Estimated by a model fitted to DFT

1. Hf0.5Zr0.5O2 in hafnia's polar orthorhombic form, with Hf and Zr in alternate (001) planes, Na at a site normally held by Zr next to a single Ti atom replacing Zr: ML-HSE06 charge-neutral pair binding energy 0.47 eV
2. GaSb in F-43m, Li(Ga) diffusing via V(Ga) in the -1 charge state, zinc-blende: estimated HSE06 long-range migration barrier 1.5 eV
3. bixbyite In2O3 in Ia-3, Be on the In site next to W replacing an In atom: ML-estimated HSE06 neutral complex dissociation energy 2.91 eV
4. HfO2 in Pca21, O at a Hf site beside substitutional Lu on the Hf sublattice: ML-estimated HSE06 (remark: shallow levels aren't counted) location of ε(-4/-5) above the valence band edge 4.47 eV
5. alpha-quartz SiO2, P_O-Zr_Si pair: surrogate HSE06 (remark: shallow levels aren't counted) transition level above valence band (0/-1) 4.03 eV
6. alpha-GaN, nearest-neighbor pair of yttrium replacing a gallium atom and iron at a gallium site: ML-estimated HSE06 energy gain upon Fe_Ga(0) + Y_Ga(0) → Fe_Ga–Y_Ga(0) 0.07 eV
7. wurtzite AlN in P63mc, Ga on Al's site next to P on N's site: surrogate HSE06 pair binding energy at total charge +1 0.19 eV
8. rhombohedral lithium metatantalate, vanadium hopping between interstitial positions, charge state +2: ML-predicted DFT-r2SCAN migration barrier 2.2 eV